# A fitted model's guesses for materials that may not exist (not calculations)

Calculations on CuLa2NiRh4 (Amm2) with ML-r2SCAN meta-GGA yield a ν of 0.356.
Calculations on GaInSSe3Zn (P1) with ML-r2SCAN+rVV10 and r2SCAN yield a hole polaron binding energy of 28 meV.
Calculations on RhIr5Pd4 (Im-3m) with ML-r2SCAN meta-GGA yield a cohesive energy with SOC of 5.25 eV atom⁻¹.
Calculations on In3S4 (Fd-3m) with ML-r2SCAN meta-GGA yield a wavelength at the reflectance minimum of 679 nm.